Surrogate-model predictions

estimated r²SCAN+rVV10 predicts that cubic ScPd3(110)/fcc Cu(100) has an interfacial work of separation of 3.26 J/m2.
estimated r²SCAN+rVV10 gives hexagonal Pt2Ge(10-10)/trigonal CaMg2N2(10-11) (remark: this method failed a lab check: work of separation) an interfacial work of separation of 1.76 J/m2.
estimated r²SCAN+rVV10 gives cubic TiRu(100)/cubic GaSb(100) (remark: this method failed a lab check: work of separation) an interfacial work of separation of 3.83 J/m2.
estimated r²SCAN+rVV10 predicts that cubic SrHg(110)/orthorhombic BaH2(100) (remark: this method failed a lab check: work of separation) has an interfacial work of separation of 0.74 J/m2.
estimated r²SCAN+rVV10 predicts that Pm-3m CoGa(110) on Pm-3m ScRh3(100) has an interfacial work of separation of 4.12 J/m2.
estimated r²SCAN+rVV10 predicts that hexagonal Pd2Ge(11-21)/monoclinic HgCdO2(010) (remark: this method failed a lab check: work of separation) has an interfacial work of separation of 1.37 J/m2.
estimated r²SCAN+rVV10 predicts that rhombohedral Pt3Te4(0001)/tetragonal BaTiO3(100) (remark: this method failed a lab check: work of separation) has an interfacial work of separation of 0.48 J/m2.
estimated r²SCAN+rVV10 predicts that R-3m Sb(0001) on R-3m Ba3As2O8(0001) (remark: this method failed a lab check: work of separation) has an interfacial work of separation of 0.23 J/m2.
estimated r²SCAN+rVV10 predicts that fcc Pd(100)/cubic V3Sb(100) has an interfacial work of separation of 4.41 J/m2.
estimated r²SCAN+rVV10 predicts that tetragonal ScPO4(100)/tetragonal CdGeAs2(101) has an interfacial work of separation of 0.53 J/m2.
estimated r²SCAN+rVV10 predicts that hexagonal Nb3S4(10-10)/cubic ScPt3(110) has an interfacial work of separation of 2.43 J/m2.
estimated r²SCAN+rVV10 predicts that fcc Au(100)/orthorhombic Bi2SiO5(100) (remark: this method failed a lab check: work of separation) has an interfacial work of separation of 0.95 J/m2.
estimated r²SCAN+rVV10 predicts that fcc Rh(100)/rock-salt HoN(100) (remark: this method failed a lab check: work of separation) has an interfacial work of separation of 2.78 J/m2.
estimated r²SCAN+rVV10 gives Immm Ti3B4(001) on I-4 Ni3P(110) an interfacial work of separation of 3.62 J/m2.
estimated r²SCAN+rVV10 predicts that orthorhombic SrSn(001)/orthorhombic TiGe2(111) has an interfacial work of separation of 1.27 J/m2.
estimated r²SCAN+rVV10 predicts that Fm-3m TaN(100) on R-3m RbLaS2(10-14) (remark: this method failed a lab check: work of separation) has an interfacial work of separation of 0.86 J/m2.
estimated r²SCAN+rVV10 predicts that tetragonal BaWO4(001)/tetragonal BaTiO3(100) has an interfacial work of separation of 1.18 J/m2.
estimated r²SCAN+rVV10 predicts that wurtz-stannite AgCd2GaS4(100)/cubic NaCl(110) has an interfacial work of separation of 0.4 J/m2.
estimated r²SCAN+rVV10 gives orthorhombic SiSe2(110)/cubic SrO(100) an interfacial work of separation of 0.24 J/m2.
estimated r²SCAN+rVV10 predicts that R32 Ni3Se2(10-11) on Fm-3m PbTe(100) (remark: this method failed a lab check: work of separation) has an interfacial work of separation of 0.53 J/m2.
estimated r²SCAN+rVV10 gives I4/mcm Mo5Si3(100) on P-6m2 ZrTe(10-11) an interfacial work of separation of 3.09 J/m2.
estimated r²SCAN+rVV10 predicts that rhombohedral Sb(01-15)/monoclinic MgV2O6(001) (remark: this method failed a lab check: work of separation) has an interfacial work of separation of 0.27 J/m2.
estimated r²SCAN+rVV10 gives fluorite-structured BaF2(110) with a Ru(0001) overlayer (remark: this method failed a lab check: a work of adhesion's change between two substrates) an interfacial work of separation of 0.5 J/m2.
estimated r²SCAN+rVV10 gives Pm-3m CoAl(110) on C2/c ZrMo2O8(001) (remark: this method failed a lab check: work of separation) an interfacial work of separation of 1.42 J/m2.